Estimates, from a fitted model

ML-estimated temperature of fusion [K]:
Nb₂Mg₄Gd₄O₁₅ | 2066
CeLi4 | 527
GeFePbS4 | 1100
CsMn2Br3 | 898
Zn2Co | 1069
In₀.₈₉₉₂Sb₀.₀₂₇₈Te | 911
ZnLuCsTe₃ | 1402
cobalt(III) oxide (Co₂O₃) | 1777
Li₈CO₆ | 1212
P6₃/mmc Ru₀.₂₅Mn₀.₇₅ | 1549
K3LaI6 | 825
sodium lanthanum oxide (NaLaO₂) | 2023
Rb2KEuCl6 | 1000
Pr₃Rb₁₁I₁₈Br₂ | 880
NaAl | 771
CoGe2 | 1150
Zr3Ga2Pd3F24 | 892
Eu₃Y | 1096
holmium(III) telluride (Ho₂Te₃) (P2₁/m) | 1803
Zr₀.₈₁Se₁.₂S₀.₈ | 1501
PdBrI | 644
Ag2Sn(AsSe3)2 | 732
BaSN₂Cl₆O₆ | 402
SnAg₂FeSe₄ | 978
Co₃Ge₇ | 1117
Ag₅Yb | 1132
P2₁/c AsHO₂ | 449
OSc | 2720
IrSn₃V₃Na₃ | 1225
ZrGe | 2258
GaI7O23 | 622
TlRbS₂ | 896